compound & space group & method & remark & result \\
\hline
amorphous Si59La21Y20 oxynitride with 36% N & - & ML-r²SCAN & a learned potential made the glass & formation energy -2.57 eV atom⁻¹ \\
CuW2C2(11-20) slab & P-3m1, No. 164 & ML-r²SCAN & - & γ_surf 2.35 J/m² \\